At the ML-r2SCAN+rVV10 level, non-crystalline In0.61Ge0.19W0.2O1.895 (remark: a learned potential made the glass) shows a dens. of 6.43 g/cm^3.
According to ML-r2SCAN+rVV10, amorphous La65Hf35 oxide (remark: a learned potential made the glass) has a dens. of 7.26 g/cm^3.